compound & symmetry & system & theory & remark & result \\
\hline
Fd-3m CoAl2O4(110) on Pm-3m BaSnO3(100), fit 3 & - & - & ML-r²SCAN+rVV10 with HSE06 band edges & - & valence offset (film less substrate) 1.06 eV \\
InxGa1−xAs (x = 0.5)/CdS heterojunction, (001) orientation, at the in-plane lattice constant of InP & - & - & ML-HSE06 + SOC & this method failed a lab check & electron barrier from the first layer into the second 0.06 eV \\
non-crystalline Cr71B23Si6 (1.739 g/cc) & - & - & ML-r²SCAN+rVV10 & a learned potential made the glass & Young's modulus 164 GPa \\
YNi on top of Si(110) & - & - & ML-DFT-r2SCAN & - & interface energy -0.91 J/m² \\
60.5BaO-23.5In2O3-16SnO2 glass (mol%) & - & - & ML-r²SCAN+rVV10 & a learned potential made the glass & formation energy -2.31 eV/atom \\
TiCoZn intermetallic & R3m, rhombohedral & - & ML-DFT-r2SCAN & - & predicted band gap 0.00 eV \\
Ge0.875Sn0.125/Si0.9375Ge0.0625 on Si0.25Ge0.75(001) & - & - & ML-HSE06 + SOC & this method failed a lab check & hole barrier from the first layer into the second 0.89 eV \\
Ga33Ge7Se60 glass & - & - & ML-DFT-r2SCAN & a learned potential made the glass & static dielectric constant 11.5 \\
Mg28Fe3CoRh21 intermetallic & I4/mmm, tetragonal & - & ML-DFT-PBEsol & - & shear modulus 58 GPa \\
lanthanum gallium silicide (LaGaSi) & P6_3/mmc, hexagonal & (10-12) surface plane & ML-DFT-r2SCAN & - & surface energy 0.91 J/m² \\
barium strontium chromium chloride (Ba2SrCr3Cl12) & C2/m, monoclinic & - & ML-r²SCAN+U+rVV10 and HSE06 & - & static permittivity 8.2 \\
kesterite-type SnZnCu2S4 & - & manganese replacing tin & ML-DFT-HSE06 & further charges may be stable & transition level above valence band (0/-1) 0.39 eV \\